{"formula": "GaSbO₄", "sg": "P2/c", "case": "point defect Sb_Ga", "xc": "ML-DD-RSH-CAM", "remark": "further charges may be stable", "Ec − ε(1+/0) [eV]": 0.57}